Surrogate-model predictions

Crystal & Theory & Remark & Work of separation [J/m²] \\
\hline
Ibam Ti₆Ge₅(110) covered by Im3̄m Fe(110) & ML-r²SCAN+rVV10 & - & 4.4 \\
I4̄2m Cu₂ZnGeSe₄(001) covered by Pm3̄m TbMg(100) & ML-r²SCAN+rVV10 & this method failed a lab check: work of separation & 2.9 \\
P6₃/mmc Tm(0001) covered by I4/mmm WSi₂(101) & ML-r²SCAN+rVV10 & - & 3.9 \\
P63/mcm Zr5Si3(10-11) on P6/mmm NbAu2(10-10) & ML-r²SCAN+rVV10 & - & 4.1 \\